We used a machine-learned model to estimate what the named method would give for every value below; these are not calculations or measurements. Some random noise has been added.

The predicted interfacial work of separation for the Fe(110)/Zr-ended aluminium diboride-type ZrB2(0001) interface after the addition of S at 2/3 monolayer coverage (remark: this method has passed no lab check, and failed one on pairs that react), using ML-estimated r2SCAN+rVV10, is 2.87 J/m².
Using ML-estimated r2SCAN, we find that the relaxed film-substrate work of separation for an interface holding 1/3 ML of Cl between CuAu(101) and α-MoB-type MoB(112) (remark: not checked against measurements) is about 0.1 J/m2.
The work of separation (relaxed, with the impurity staying on whichever surface gives the lower energy) for Ni(001) on baddeleyite-type HfO2(001) with P impurities at 1.1e15 cm⁻² trapped beneath the film (remark: this method failed a lab check: a work of adhesion's change between two substrates), according to ML-estimated r2SCAN+rVV10, is about 0.96 J/m2.
The relaxed adhesion energy (work per area to split the interface, minimized over which surface keeps the impurity) for the Au(111)/MoB(112) (α-MoB structure) interface after the addition of 1.0e15 atoms/cm² of H (remark: this method has passed no lab check, and failed one on pairs that react), according to ML-estimated r2SCAN+rVV10, is about 1.42 J/m2.
Going by ML-estimated r2SCAN+rVV10, the impurity-modified work of separation for In(101) deposited over Mg at 0.43 monolayer coverage on La2SiO5(-101) (X1 oxyorthosilicate structure) (remark: this method failed a lab check: a work of adhesion's change between two substrates) should be 1.1 J/m².
The value we adopt for the ML-estimated r2SCAN relaxed work of separation (impurity left on the energetically preferred surface) of the RuAl(110)/orthorhombic perovskite-type YAlO3(100) interface after the addition of B at a dose of 2.6e14 cm^-2 (remark: not checked against measurements) is 1.5 J/m2.
For the relaxed separation work of a layer of Ga(010) on a substrate of ZrO2(110) (polar orthorhombic hafnia structure) with S at an areal density of 3.6 nm^-2 sandwiched between them (remark: this method failed a lab check: a work of adhesion's change between two substrates), ML-estimated r2SCAN+rVV10 yields about 1.02 J/m2.
For reference, the ML-estimated r2SCAN+rVV10 relaxed adhesion energy (work per area to split the interface, minimized over which surface keeps the impurity) for Al(111)/CrB-type VB(101) with 4.4 atoms of H per square nanometre between film and substrate (remark: this method has passed no lab check, and failed one on pairs that react) is 2.6 J/m2.
The ML-estimated r2SCAN+rVV10 relaxed separation work for Au(111) on C40-type TaSi2(11-21) with 13.0 atoms of B per square nanometre trapped beneath the film (remark: this method has passed no lab check, and failed one on pairs that react) is about 1.75 J/m2.
Using ML-estimated r2SCAN, we find that the work of adhesion (energy per area to part the interface into relaxed surfaces, leaving the impurity where the energy is lower) for the RuAl(110)-on-NiGe(011) (MnP structure) interface carrying F impurities at 9.8e14 cm⁻² (remark: not checked against measurements) is about 0.23 J/m2.
The ML-estimated r2SCAN+rVV10 functional places the separation energy per unit area (after relaxation, impurity kept on the side that minimizes the energy) for the Mg(0001)/B-ended aluminium diboride-type VB2(0001) interface with 5.0e14 C atoms per square centimetre (remark: this method has passed no lab check, and failed one on pairs that react) at 2.28 J/m2.
The work of separation (relaxed separated slabs minus the joined interface, per unit area, with the impurity on its preferred side) for Pd(111) in contact with delafossite-type PtCoO2(11-20) across an interface containing N at 0.61 monolayer coverage (remark: this method has passed no lab check, and failed one on pairs that react), according to ML-estimated r2SCAN+rVV10, is 1.74 J/m².
With ML-estimated r2SCAN+rVV10, the work of separation (relaxed separated slabs minus the joined interface, per unit area, with the impurity on its preferred side) for the interface between Bi(0001) and wurtzite-type GaN(10-10) containing 9.9e14 H atoms per square centimetre (remark: this method failed its lab check) is about 0.5 J/m2.
Our ML-estimated r2SCAN+rVV10 estimate of the work of separation for YB6(111) (calcium hexaboride structure) covered first with C at a dose of 4.6e14 cm^-2 and then with Ag(111) (remark: this method has passed no lab check, and failed one on pairs that react) is 1.6 J/m2.
In ML-estimated r2SCAN+rVV10, the relaxed separation work associated with Mo-ended A15-type Mo3Si(001) coated with CoAl(110), with 9.8e14 N atoms per square centimetre at the boundary (remark: this method has passed no lab check, and failed one on pairs that react) is 2.9 J/m².
Applied to LaAlO3(10-10) (rhombohedral perovskite structure) coated with NiAl(110), with O at an areal density of 6.4 nm^-2 at the boundary (remark: this method failed a lab check: a work of adhesion's change between two substrates), ML-estimated r2SCAN+rVV10 gives the impurity-modified work of separation as 1.52 J/m².
The ML-estimated r2SCAN+rVV10 data give the relaxed work of adhesion for Pt3Sn(111) on O-ended delafossite-type PdCoO2(0001) with 1/3 ML of B where the two meet (remark: this method has passed no lab check, and failed one on pairs that react) as 3.1 J/m².
